Surrogate-model predictions.

## Hf9Al5Ga4Fe28 in Pbcm
ML-DFT (r2SCAN) results
bulk elastic modulus: 146 GPa

## Ca5BaPd6 in Cmmm, (010) surface
ML-DFT (r2SCAN) results
meta-GGA (r2SCAN) adsorption energy for *H: -0.54 eV

## amorphous lanthanum zirconium oxynitride (Zr/(La+Zr) = 0.38, N/(N+O) = 0.1)
ML-r2SCAN with HSE06's shift results
remark: a learned potential made the glass; this method failed a lab check
predicted band gap energy by the Tauc method: 3.84 eV

## amorphous K44Sb28Te28
ML-r2SCAN+rVV10 results
remark: a learned potential made the glass
density: 4.58 g/cm3

## MgFe2O4 in Fd-3m, (111) surface
ML-DFT (r2SCAN) results
specific surface energy: 1.66 J/m2

## YSi5 in P1, (100) surface
ML-DFT (r2SCAN) results
work function φ: 4.32 eV

## CuAu (101)/B-ended Mo2B (001) (CuAl2 type) interface
ML-r2SCAN+rVV10 results
remark: this method failed a lab check
work of separation: 3.00 J/m2

## (11-20) BaYZn3GaO7 surface in P63mc, from the bulk band edges
ML-DFT (r2SCAN) results
E_vac − E_VBM: 6.11 eV

## CaTiN2 in Pmmn
ML-r2SCAN, quasi-harmonic to first order results
direction-averaged linear expansion coefficient αL(300 K) computed with the r2SCAN functional: 8.2 10⁻⁶/K

## CoThCl6 in C2/c
ML-hybrid DFT (HSE06) results
clamped-ion dielectric permittivity ε(∞): 3.32

## Sr2As2O7 in C2/c
ML-DFT (r2SCAN) results
r2SCAN electronic dielectric constant: 2.86

## Sc4AuC2In in P-6m2
ML-DFT (r2SCAN) results
rigidity modulus: 54 GPa

## Ba2LaZrTi2Ir4Pt2 in P63/mmc
ML-DFT (r2SCAN) results
predicted bandgap energy: 0.00 eV

## (100) Nb6Br13F surface in Aea2
ML-DFT (r2SCAN) results
E_vac − E_VBM: 5.34 eV

## Ba3Al2P4 in C2/c, neutral Vac_P defect, P-rich conditions
ML-r2SCAN+rVV10 results
energy of formation: 3.35 eV

## In0.75Ga0.25As0.75P0.25/ZnSe0.375Te0.625 on InP(001)
ML-HSE06 with spin–orbit coupling results
remark: this method failed a lab check
Ec(ZnSe0.375Te0.625) - Ec(In0.75Ga0.25As0.75P0.25): 0.99 eV

## ordered BeSe0.75Te0.25 in P-43m, N_Se defect
an ML model of the study of a defect (r2SCAN, against HSE06's band edges, with one trapped carrier's self-interaction removed) results
remark: further charges may be stable
E_f(defect) at EF = (EV + EC)/2 for the most favorable chemical potentials: 1.14 eV

## SrCaSn3S6 in Cm, Ge_S defect, in the growth regime where the defect forms most readily
ML-r2SCAN with HSE06 band edges results
remark: further charges may be stable
formation energy with the Fermi level at midgap: 1.94 eV

## CaSc2Te4 in Pnma
ML-DFT (r2SCAN) results
r2SCAN electronic dielectric constant: 9.7

## P63/mmc InSe(0001) on F-43m SiC(111)B
ML-r2SCAN+rVV10 with HSE06 band edges results
Ev(InSe) - Ev(SiC): -0.07 eV

## ScB12/In2AsP (001) stack
ML-DFT (r2SCAN) results
γ_int: 1.41 J/m2

## Al0.375Ga0.625As/In0.25Ga0.75As0.5P0.5 on In0.875Al0.125As(001)
ML-HSE06 with spin–orbit coupling results
remark: this method failed a lab check
Ec(In0.25Ga0.75As0.5P0.5) - Ec(Al0.375Ga0.625As): -0.20 eV

## In0.4375Al0.1875Ga0.375As0.5Sb0.5–In0.25Al0.75Sb heterointerface on a (001) InP substrate
ML-HSE06 with spin–orbit coupling results
remark: this method failed a lab check
Ev(In0.4375Al0.1875Ga0.375As0.5Sb0.5) - Ev(In0.25Al0.75Sb): -0.19 eV

## Fe (110)/Ta-ended TaB2 (0001) (aluminium diboride type) interface
ML-r2SCAN+rVV10 results
remark: this method failed a lab check
work of separation: 5.37 J/m2

## Sn(100) on BaO-ended BaSnO3(001) (cubic perovskite structure)
ML-r2SCAN+rVV10 results
remark: this method failed a lab check
work of separation: 0.60 J/m2

## Mg3SiN3H in C2/c
ML-DFT (r2SCAN) results
mh: 2.95 m_e

## film of crystalline SiWN2 on a-ZrO2, with 2 interfacial O atoms per nm²
ML-DFT (r2SCAN) results
remark: a learned potential made the glass; this method failed a lab check
effective work function (EWF): 4.00 eV

## W5Si3 on ZnTe(001)
ML-DFT (r2SCAN) results
γ_int: 1.73 J/m2

## MgSiN2 in Pbca, T/K = 300
ML-DFT (r2SCAN) results
lattice thermal conductivity κl in the absence of isotopic disorder: 22.8 W/m-K

## Ti5Ru6Sb3 in R3m
ML-DFT (r2SCAN) results
ωp: 1.14 eV

## TlAgB2I8 in R-3
ML-hybrid DFT (HSE06) results
predicted bandgap energy: 3.67 eV

## (100) Li2ZrO3 surface in C2/m
ML-DFT (r2SCAN) results
E_vac − E_VBM: 5.67 eV